Neural-network predictions for known or invented materials (not calculations):

Q: What does ML-r²SCAN+U+rVV10 shifted to the HSE06 gap give for C6H8FeCsN3O10 (P2/c)?
A: The birefringence at a wavelength of 589 nm is 0.69.

Task: estimate the ML-r²SCAN result for monoclinic V<sub>3</sub>Rh<sub>2</sub>Pt<sub>3</sub> (#12).
Answer: density of states at the Fermi level 0.706 per eV per atom

Task: estimate the ML-r²SCAN+U result for monoclinic CdLa<sub>2</sub>Mg<sub>2</sub>Si<sub>4</sub>O<sub>14</sub> (#5).
Answer: zero-point energy correction 82 meV atom⁻¹

Task: estimate the ML-r²SCAN result for the (001) surface of MnZnTeF (P4/nmm) (from the bulk band edges).
Answer: conduction band minimum below the vacuum level 4.12 eV